Machine-learning estimates, not calculations

rhombohedral LaAlO3, nearest-neighbour pair of the N interstitial and W on the Al sublattice / surrogate HSE06 (remark: shallow levels aren't counted) / transition level below conduction band (+6/+5) 5.31 eV
wurtzite AlN, Ba on Al's site next to Zn on Al's site / ML-estimated HSE06 / binding energy (positive if they attract) (Fermi level at the valence band's top) 0.4 eV
GaN, complex formed by a Re dopant on a Ga site and vanadium in an interstitial position / estimated hybrid DFT (HSE06) / binding energy (positive = bound) for (Re_Ga-vanadiumᵢ)⁺ formed from Re_Ga⁰ + vanadiumᵢ⁺ 1.48 eV
2H-WS2 [P63/mmc], first-neighbour pair formed by the Be interstitial and Mo on the W sublattice / ML-estimated HSE06 / fixed-charge binding energy for Mo_W(0) + Be_i(+2) → Mo_W–Be_i(+2) -0.12 eV
SiC, substitutional Re on the C sublattice diffusing with a C vacancy [0], 3C / ML-estimated r2SCAN / migration barrier 4.7 eV
HfO2, interstitially diffusing Pd [+3], monoclinic / ML-predicted HSE06 / diffusion barrier 3.41 eV
diamond, S on C's site next to interstitial Cr / ML-HSE06 / binding energy (positive if they attract) (S_C(0) + Cr_i(+1) → S_C–Cr_i(+1)) 2.5 eV
α-quartz SiO2 [P3221], complex of Y in place of one Si atom and a Cu interstitial / ML-estimated HSE06 (remark: shallow levels aren't counted) / (0/-2) level measured from the valence band maximum 6.7 eV